Estimates for ideal, clean interfaces

compound, method, remark, result
CdF2(111) (Fm-3m) on RbDyS2(11-20) (R-3m), surrogate r2SCAN+rVV10, -, ideal work of separation (W_sep) 1.05 J/m2
NiAl(110) (Pm-3m) on Ba3V2O8(01-12) (R-3m), surrogate r2SCAN+rVV10, this method failed a lab check: work of separation, ideal work of separation (W_sep) 0.69 J/m2
P-3m1 MgBr2(0001) on Pa-3 MgSe2(110), surrogate r2SCAN+rVV10, -, ideal work of separation (W_sep) 0.16 J/m2
Cmcm NaAlF4(010) on Fm-3m SnF3(100), surrogate r2SCAN+rVV10, -, ideal work of separation (W_sep) 0.3 J/m2
LaPb3(100) (Pm-3m) on SnO2(100) (P42/mnm), surrogate r2SCAN+rVV10, this method failed a lab check: work of separation, ideal work of separation (W_sep) 1.89 J/m2
Mg(0001) on N-ended Ti3AlN(111) (antiperovskite structure), surrogate r2SCAN+rVV10, "this method has passed no lab check, and failed one on pairs that react", separation work 1.95 J/m2
P63/mmc AgCoO2(10-10) on F-43m CdS(110), surrogate r2SCAN+rVV10, -, ideal work of separation (W_sep) 0.85 J/m2
LaCuO2(01-12) (R-3m) on SrTiO3(100) (Pm-3m), surrogate r2SCAN+rVV10, -, ideal work of separation (W_sep) 1.62 J/m2
LaMg(110) (Pm-3m) on Ba2MgWO6(111) (Fm-3m), surrogate r2SCAN+rVV10, this method failed a lab check: work of separation, ideal work of separation (W_sep) 1.68 J/m2
FeF2(110) (P42/mnm) on InSb(110) (F-43m), surrogate r2SCAN+rVV10, -, ideal work of separation (W_sep) 0.86 J/m2
Ti3InN(100) (Pm-3m) on Ga4GeO8(20-1) (C2/m), surrogate r2SCAN+rVV10, this method failed a lab check: work of separation, ideal work of separation (W_sep) 1.11 J/m2
CoGa(110) (Pm-3m) on TiW(100) (Fd-3m) [bcc (100)], surrogate r2SCAN+rVV10, -, ideal work of separation (W_sep) 3.79 J/m2